Machine-learning estimates for possibly hypothetical materials (not simulated directly):

Crystal; Space group; Case; Theory; Remark; Trap depth Ec − Et (+/0) [eV]
Ta4SnBa6O18; #166; substitutional Ga impurity at the Ta site; ML-HSE06; further charges may be stable; 4.3